Surrogate-model predictions

With surrogate r²SCAN+rVV10, we obtain for Nb3Te(100) on top of ScB2(11-20) a work of separation of 4.25 J/m².

With surrogate r²SCAN+rVV10, we obtain for Nb3Ge(100) on top of Th(110) a work of separation of 3.34 J/m².

Calculations on Fm-3m HoTe(100) on P63mc KSnAs(10-10) with surrogate r²SCAN+rVV10 (remark: this method failed a lab check: work of separation) yield a work of separation of 0.76 J/m².

With surrogate r²SCAN+rVV10, we obtain for P63/mmc Ti3Al(0001) on P4/mmm MnAl(001) a work of separation of 4 J/m².

With surrogate r²SCAN+rVV10, we obtain for Fm-3m VH2(110) on Im-3m Fe(100) a work of separation of 4.08 J/m².

Calculations on Ge(110) on top of BaZrO3(100) with surrogate r²SCAN+rVV10 yield a work of separation of 0.73 J/m².

With surrogate r²SCAN+rVV10, we obtain for Fm-3m Cu(110) on P4/mbm Mo3B2(201) a work of separation of 3.85 J/m².

Calculations on NbGa3(101) on top of Co2MnSi(211) with surrogate r²SCAN+rVV10 yield a work of separation of 3.67 J/m².

Calculations on Ir2Si(010) on top of Na2S(110) with surrogate r²SCAN+rVV10 (remark: this method failed a lab check: work of separation) yield a work of separation of 1.04 J/m².

With surrogate r²SCAN+rVV10, we obtain for YSF(0001) on top of TlErS2(0001) a work of separation of 0.42 J/m².

Calculations on In(001) on top of rhombohedral LaAlO3(01-12) with surrogate r²SCAN+rVV10 (remark: this method failed a lab check: work of separation) yield a work of separation of 1.2 J/m².

With surrogate r²SCAN+rVV10, we obtain for FeB(110) on top of Mg(10-10) a work of separation of 1.69 J/m².

Calculations on Pd(001) on SrVO3(110) with surrogate r²SCAN+rVV10 (remark: this method has passed no lab check, and failed one on pairs that react) yield a work of separation of 1.39 J/m².

Calculations on Nb3Sn(100) on top of CaZnF4(001) with surrogate r²SCAN+rVV10 (remark: this method failed a lab check: work of separation) yield a work of separation of 1.38 J/m².

Calculations on AgGaSe2(101) on top of BaBiO3(10-1) with surrogate r²SCAN+rVV10 yield a work of separation of 1.03 J/m².

Calculations on Na(100) on top of LaRu2(100) with surrogate r²SCAN+rVV10 yield a work of separation of 1.18 J/m².

Calculations on FePt(101) on top of Ta2C(01-11) with surrogate r²SCAN+rVV10 yield a work of separation of 3.86 J/m².

Calculations on monoclinic BiVO4(010) on top of CaZnF4(001) with surrogate r²SCAN+rVV10 yield a work of separation of 1.27 J/m².

With surrogate r²SCAN+rVV10, we obtain for Fm-3m Pt(100) on Fm-3m Na2Se(111) (remark: this method failed a lab check: work of separation) a work of separation of 1.07 J/m².

With surrogate r²SCAN+rVV10, we obtain for Cmcm CaTi2O4(021) on C2/m Sb2AsS2(20-1) (remark: this method failed a lab check: work of separation) a work of separation of 1.72 J/m².

With surrogate r²SCAN+rVV10, we obtain for LaMg(100) on top of Pt3Ge(101) a work of separation of 3.72 J/m².

With surrogate r²SCAN+rVV10, we obtain for Dy(10-10) on top of SiGe(110) (remark: this method failed a lab check: work of separation) a work of separation of 2.79 J/m².

Calculations on MgSiAs2(101) on top of SrF2(110) with surrogate r²SCAN+rVV10 yield a work of separation of 0.68 J/m².

Calculations on Pa-3 CuS2(110) on Pm-3m MgAu(100) with surrogate r²SCAN+rVV10 yield a work of separation of 2.92 J/m².

Calculations on CuTe(001) on top of Te2O5(10-1) with surrogate r²SCAN+rVV10 (remark: this method failed a lab check: work of separation) yield a work of separation of 0.27 J/m².

Calculations on CuPN2(100) on top of MgF2(100) with surrogate r²SCAN+rVV10 yield a work of separation of 0.68 J/m².

With surrogate r²SCAN+rVV10, we obtain for Pm-3n Nb3Pt(111) on P63/mmc Ru(0001) a work of separation of 4.86 J/m².

With surrogate r²SCAN+rVV10, we obtain for bcc W(110) on top of Nb3Te(111) a work of separation of 4.25 J/m².

With surrogate r²SCAN+rVV10, we obtain for P63/mmc Nb4AlC3(0001) on Fm-3m Li2S(110) (remark: this method failed a lab check: work of separation) a work of separation of 1.37 J/m².

Calculations on P-3m1 Cs2PtC2(10-10) on P21/c LaTaO4(001) with surrogate r²SCAN+rVV10 yield a work of separation of 0.7 J/m².

Calculations on NiSi2(110) on top of MgTiO3(01-12) with surrogate r²SCAN+rVV10 (remark: this method failed a lab check: work of separation) yield a work of separation of 1.03 J/m².

Calculations on SnSe2(0001) on top of Sr3GaN3(0001) with surrogate r²SCAN+rVV10 yield a work of separation of 0.6 J/m².